Estimated by a model fitted to DFT

CuAl2(110)/ZnPdF6(0001); ML-predicted r²SCAN+rVV10 (remark: this method failed a lab check: work of separation); interface separation energy: 7.2 J/m^2
P-3m1 PtSe2(0001) on P-3m1 SrMg2N2(0001); ML-predicted r²SCAN+rVV10 (remark: this method failed a lab check: work of separation); interface separation energy: 0.8 J/m^2
ZnGa2O4(111)/B6P(01-12); ML-predicted r²SCAN+rVV10; interface separation energy: 3.1 J/m^2
V(110) on Li2SiO3(100) (lithium metasilicate structure); ML-predicted r²SCAN+rVV10 (remark: this method failed a lab check: a work of adhesion's change between two substrates); work of interfacial separation per unit area: 0.9 J/m^2
Pnma Na2S5(001) on R-3m NaLuS2(10-14); ML-predicted r²SCAN+rVV10; interface separation energy: 0.4 J/m^2
TiAl3(001)/Pd(111); ML-predicted r²SCAN+rVV10; interface separation energy: 4.9 J/m^2
Pt2Si3(0001)/Cu2S(102); ML-predicted r²SCAN+rVV10 (remark: this method failed a lab check: work of separation); interface separation energy: 1.7 J/m^2
Y(0001) in contact with β-NaFeO2-structured LiGaO2(010); ML-predicted r²SCAN+rVV10 (remark: this method failed a lab check: a work of adhesion's change between two substrates); work of interfacial separation per unit area: 2.7 J/m^2